# Machine-learning estimates (not calculations)

Task: estimate the ML-r2SCAN+rVV10 result for bilayer NbFeS3 (remark: this method failed a lab check).
Answer: work of separation 0.331 J/m²

Task: estimate the ML-r2SCAN+rVV10 result for bilayer CaB2N2H10 (remark: this method failed a lab check).
Answer: work of separation 0.277 J/m²

Task: estimate the ML-r2SCAN+rVV10 result for the PdAsSe homobilayer (remark: this method failed a lab check).
Answer: work of separation 0.461 J/m²

Q: What does ML-r2SCAN+rVV10 give for the Ta2PO5(OH) homobilayer (remark: this method failed a lab check)?
A: The work of separation is 0.500 J/m².